Estimates for ideal, clean interfaces

Compound & Method & Remark & Ideal work of separation [J m⁻²] \\
\hline
Pt3Sn(111) on WSi2(110) (molybdenum disilicide type) & estimated r²SCAN+rVV10 & this method has passed no lab check, and failed one on pairs that react & 3.62 \\
rhombohedral Ti2O3(01-12) on tetragonal Ti2N(110) & estimated r²SCAN+rVV10 & - & 2.82 \\